Estimates, from a fitted model

Columns: ML-estimated band gap [electron volts]; ML-estimated volume per atom V₀ [Å³]; ML-estimated high-frequency dielectric constant
TaCuBr2 = 1.63 22 6.1
Ba3NaTaO6 = 4.11 16.5 3.80
Mg(CdN)2 = 1.09 13.6 8.2
MgTe4Ga2 = 1.80 31 7.7
TlIO4 = 3.59 16.1 4.26
CaZrO0.67S2.33 = 2.47 19.6 6.7
Ca0.0299Sn0.9657Te [Fm-3m, no. 225] = 0.25 32 43.9
C0.95N0.05 = 1.81 9.0 6.0
Li3InP2 = 1.84 17.7 7.7
Li0.8Na0.2InO2 = 4.09 11.1 3.74
ZnOP0.064As0.016 = 3.20 12.3 3.72
Rb2LaSe8 = 1.74 31 6.2
Mn13O20 = 1.35 10.3 6.3
AgBiI3.96Br0.04 = 1.69 38 7.5
GaNaS4Sn = 2.78 25 4.56
Gd0.06NbEu0.94O4 = 4.49 12.7 4.54
KGeAuTe0.75S2.25 = 1.97 27 6.4
WF3.6Cl0.4 = 1.82 14.6 2.85
Mg0.1In0.96Te0.04As0.9 = 0.63 28 11.5
K3La0.98Ce0.02P2O8 = 7.58 14.8 2.70
Cd2.97Be0.03Sb2 = 0.34 28 19.5
HoAl3Fe4O12 = 2.16 9.9 4.70
Zn0.95S0.99Al0.05P0.01 = 3.57 19.8 5.1
Cu2GeSe2.56S0.44 = 1.03 21 11.5
CuPb3(SCl2)2 = 1.66 25 6.3
P2Sn = 0.88 21 14.3
As0.94N0.06 = 0.76 22 14.2
CoAgS2 = 0.99 17.2 10.7
Cu0.01Bi2Te2Se0.75S0.25 = 0.32 32 26.3
LaGa0.51In0.49Si2O7 = 5.70 12.5 3.10
K2SnBr3F3 = 3.21 25 2.66
Ba2MnCu2Se2O2 = 1.56 18.7 6.8